Estimated by a model fitted to DFT

1. theta-aluminum oxide, silicon on the aluminum site paired with lanthanum on the aluminum site: estimated HSE06 hybrid DFT pairing energy ((La_Al-Si_Al)¹⁺ from La_Al⁰ + Si_Al¹⁺, positive if bound) 0.22 eV